{"compound": "triclinic HoB₂HPd₂O₆", "space_group": "P1", "method": "ML-r2SCAN+rVV10", "shear modulus [GPa]": 43.9}
{"compound": "fcc Ru", "system": "dilute Cr dopant", "method": "ML-r²SCAN", "heat of solution from its element [eV]": -0.02}
{"compound": "glassy As₁₆Sb₁₄Se₇₀ (at.%)", "method": "an ML model of a learned potential", "density [g/cm³]": 4.63}
{"compound": "Cd (0001)/La₂SiO₅ (100) (X1 oxyorthosilicate type) stack", "method": "ML-r2SCAN+rVV10 with HSE06 band edges", "electron barrier [eV]": 2.55}
{"compound": "glassy (Al₂O₃)₀.₇₀₉(TeO₂)₀.₂₉₁", "method": "ML-r2SCAN+rVV10", "remark": "a learned potential made the glass", "density [g/cm³]": 3.80}
{"compound": "monoclinic NaSrY(BO₃)₂", "space_group": "Cc", "method": "ML-HSE", "estimated band gap [eV]": 5.90}
{"compound": "monoclinic ZrNbNiN", "space_group": "P2₁/m", "method": "ML-r²SCAN", "plasma frequency [eV]": 3.30}
{"compound": "WIr on a ZnO (000-1) substrate", "method": "ML-r²SCAN", "interface energy [J/m²]": 1.88}
{"compound": "ReSbAs", "space_group": "C2/m", "method": "ML-HSE", "estimated band gap [eV]": 0.00}
{"compound": "P63/mmc Mg(0001) on I-42d MgGeAs2(001)", "method": "ML-r2SCAN+rVV10 with HSE06 band edges", "remark": "this method failed a lab check", "electron barrier [eV]": 0.79}
{"compound": "monoclinic Sr₆Rh₃Ta", "space_group": "P2₁/m", "system": "(10-2) face", "method": "ML-r²SCAN", "work function [eV]": 2.55}
{"compound": "single-layer MoS₂ in contact with ZrN (100)", "method": "ML-r2SCAN+rVV10", "unrelaxed work of separation [J/m²]": 1.27}
{"compound": "Ta14MoGa", "space_group": "P4/mmm", "method": "ML-r²SCAN", "estimated band gap [eV]": 0.00}
{"compound": "glassy Ag₂₂Ge₅₄Si₁₄Sb₁₀ (at.%)", "method": "ML-r2SCAN+rVV10", "remark": "a learned potential made the glass", "Young's modulus [GPa]": 65}
{"compound": "amorphous Ga41S59", "method": "ML-r2SCAN with HSE06's shift", "remark": "a learned potential made the glass; this method failed a lab check", "estimated Tauc gap [eV]": 2.56}
{"compound": "GeF4", "space_group": "I41/amd", "system": "(101) surface, from the bulk band edges", "method": "ML-r²SCAN", "ionization energy [eV]": 11.03}
{"compound": "monoclinic CaAlTaO₅", "space_group": "P2₁/c", "method": "ML-r²SCAN", "mean electron mass [m_e]": 1.43}
{"compound": "monoclinic GeS₃", "space_group": "P2₁/m", "system": "calculated at 300 K", "method": "ML-r2SCAN+rVV10", "isotopically pure lattice thermal conductivity [W/(m K)]": 3.14}
{"compound": "orthorhombic Sr₄NF₅", "space_group": "Immm", "system": "calculated at 300 K", "method": "ML-r²SCAN", "isotopically pure lattice thermal conductivity [W/(m K)]": 3.4}
{"compound": "orthorhombic Y₃IrC₄", "space_group": "Immm", "system": "(Ir_Y + Y_Ir) defect complex, charge: 0", "method": "ML-r²SCAN", "energy to exchange two nearby atoms [eV]": 5.14}
{"compound": "CaI₂ (0001)/SrCaGe (001) heterojunction", "method": "ML-r2SCAN+rVV10 with HSE06 band edges", "valence offset (film less substrate) [eV]": -3.81}
{"compound": "tetragonal YNi₄B₄", "space_group": "P4₂/nmc", "system": "(B_Ni + Ni_B) defect complex, charge: 0", "method": "ML-r²SCAN", "energy to exchange two nearby atoms [eV]": 1.97}
{"compound": "monoclinic NaU₂TlO₇", "space_group": "Pm", "method": "ML-r²SCAN", "energy of formation [eV/atom]": -2.82}
{"compound": "glassy Ga₂₀Sb₈Te₄₂Se₃₀ (at.%)", "method": "ML-r2SCAN+D3", "remark": "a learned potential made the glass", "formation energy [eV/atom]": -0.22}